Within ML-r²SCAN, LiTi11Co3Pd9Pb8 (#10) is found to have a predicted band gap of 0.00 eV.
a-Si–Sc–Y–O (19.8 at.% Si, 14.1 at.% Sc, 2.2 at.% Y and 64 at.% O) was studied in ML-r²SCAN (remark: a learned potential made the glass), where its formation energy equals -3.24 eV/atom.
two-layer NiS was studied in ML-r2SCAN+rVV10 (remark: this method failed a lab check), where its work of separation equals 0.454 J/m².
a TaVO5(010) [Pnma]/TbAsO4(100) [I4_1/amd] stack was studied in ML-r2SCAN+rVV10 with HSE06 band edges (remark: 4f levels left out), where its valence offset (film less substrate) equals 0.15 eV.
Within ML-r2SCAN+rVV10, Rb3AsSe16 (Fd-3) is found to have a mean electron mass of 1.17 electron masses.
the Al host with B solute at T = 800 K was studied in ML-r²SCAN, where its free energy of segregation to grain boundaries equals -0.77 eV.
BaHg3Ir2O8 (#123) was studied in ML-r²SCAN, where its predicted band gap equals 0.00 eV.
ZrCo2Si2Ge2Mo2 (#4) was studied in ML-r²SCAN, where its predicted band gap equals 0.00 eV.
the HfGeTe4(010) surface (#36) was studied in ML-r2SCAN+D4, where its ionization potential equals 4.73 eV.
Within ML-r2SCAN+U, Mn2VZn5CuO12 (#74) is found to have a shear modulus of 62 GPa.
Within ML-r²SCAN, a-Si–Al–Ti–O (23.4 at.% Si, 6.9 at.% Al, 4.1 at.% Ti and 65.5 at.% O) (remark: a learned potential made the glass) is found to have a static dielectric constant of 5.14.
Within ML-r²SCAN, Ba2Cu2O5 (#33) is found to have a hole mass of 13.9 m_e.
ordered K0.5Li0.5NH2 (#62) was studied in ML-r2SCAN and r2SCAN+rVV10, where its electronic permittivity equals 2.60.
Within ML-r²SCAN, the AlAs(001)–MgRh interface is found to have an interface energy of 0.28 J/m².
Within ML-r2SCAN with HSE06 band edges, a Nb_Hf center in HfO2 (#14) (remark: further charges may be stable) is found to have a transition level above valence band (0/-1) of 4.34 eV.
Ba3Y3AlIn2Te12 (#2) was studied in ML-r2SCAN+rVV10, where its predicted band gap equals 1.35 eV.
a PbTe(110) [Fm-3m]/Ca2GeO4(010) [Pnma] stack was studied in ML-r2SCAN+rVV10 with HSE06 band edges, where its valence offset (film less substrate) equals 3.04 eV.
Hf3Co2Ru (#123) was studied in ML-r²SCAN, where its plasma frequency equals 3.94 eV.
ordered Ba0.5Sr0.5TiO3 (#49) was studied in ML-HSE06, where its static permittivity equals 104.
Within ML-HSE06 with spin–orbit coupling, the interface of Cd0.75Zn0.25Se with Al0.375In0.625As, strained to InP (110) (remark: this method failed a lab check) is found to have a hole barrier from the first layer into the second of -0.67 eV.
Within ML-r2SCAN+rVV10, MgCd2F6 (#71) is found to have a shear modulus of 38.3 GPa.
R-3m PdCoO2(0001) on Fm-3m CrN(100) was studied in ML-r2SCAN+rVV10 with HSE06 band edges (remark: this method failed a lab check), where its electron barrier equals 0.37 eV.
Within ML-r2SCAN+rVV10, the Sr5Ga2Te4SeS6(10-10) surface (#144) is found to have an ionization potential of 4.72 eV.
Within ML-r2SCAN+rVV10, the interface between Na(110) and C40-type VSi2(11−21) (remark: this method failed a lab check) is found to have a work of separation of 1.14 J/m².
Within ML-r2SCAN+rVV10, La4SiBiN (#63) is found to have a predicted band gap of 0.00 eV.
the CeHfAl11Co2(112) surface (#132) was studied in ML-r²SCAN, where its work function equals 4.14 eV.
Within ML-r²SCAN, Na4Ca3Yb2Bi3O18 (#71) is found to have a plasma frequency of 0.50 eV.
Within ML-r²SCAN, Bi7InGe6O24 (#146) is found to have a bulk modulus of 63 GPa.
Interstitial H in MgZrN2 (R-3m) was studied in ML-r2SCAN with HSE06 band edges (remark: further charges may be stable), where its transition level above valence band (+1/0) equals 2.02 eV.
CoTe7S8O32 (#1) was studied in ML-r²SCAN, where its bulk modulus equals 23.7 GPa.
Ca4HfTiSe4S4 (Immm) was studied in ML-r2SCAN+rVV10, where its mean electron mass equals 0.62 electron masses.
Sc4Pa2Ge3As5 (#53) was studied in ML-r²SCAN, where its resistivity at 300 K equals 36.8 μΩ cm.